Q: What does ML-DFT-r2SCAN give for amorphous Si27.3K7.1Y3O62.6 (remark: a learned potential made the glass)?
A: The dielectric constant κ (static) is 5.74.

Task: estimate the ML-DFT-r2SCAN result for amorphous Si31.44Ge1.34Y0.67O66.56 (remark: a learned potential made the glass).
Answer: dielectric constant κ (static) 4.00

Task: estimate the ML-DFT-r2SCAN result for amorphous Si–Al–O–N (33.7 at.% Si, 4.2 at.% Al, 39.1 at.% O and 23 at.% N) (remark: a learned potential made the glass).
Answer: dielectric constant κ (static) 5.92

Task: estimate the ML-DFT-r2SCAN result for amorphous Al14.8Te12Zn6.2Ga5.8O61.2 (remark: a learned potential made the glass).
Answer: dielectric constant κ (static) 12.0

Task: estimate the ML-DFT-r2SCAN result for amorphous Ge10Te56Se34 (remark: a learned potential made the glass).
Answer: dielectric constant κ (static) 22.9

Q: What does ML-DFT-r2SCAN give for amorphous Al20.6Ge16.2O63.2 (remark: a learned potential made the glass)?
A: The dielectric constant κ (static) is 8.5.

Q: What does ML-DFT-r2SCAN give for amorphous Zr14.7Al13.2Ga7.4Hf1.5O63.2 (remark: a learned potential made the glass)?
A: The dielectric constant κ (static) is 15.5.

Task: estimate the ML-DFT-r2SCAN result for amorphous GeSbTe (atomic ratio Ge:Sb:Te = 24:10:66) (remark: a learned potential made the glass).
Answer: dielectric constant κ (static) 33.4

Task: estimate the ML-DFT-r2SCAN result for amorphous Zn22Sn17.5Zr1.2O59.3 (remark: a learned potential made the glass).
Answer: dielectric constant κ (static) 14.8

Task: estimate the ML-DFT-r2SCAN result for amorphous GeSiSe (atomic ratio Ge:Si:Se = 16:23:61) (remark: a learned potential made the glass).
Answer: dielectric constant κ (static) 8.6

Task: estimate the ML-DFT-r2SCAN result for amorphous AlH (atomic ratio Al:H = 71:29, density 2.196 g/cm³) (remark: a learned potential made the glass).
Answer: dielectric constant κ (static) 14.5

Q: What does ML-DFT-r2SCAN give for amorphous P10.8Si8.8Lu7.8Al6.4O66.1 (remark: a learned potential made the glass)?
A: The dielectric constant κ (static) is 6.29.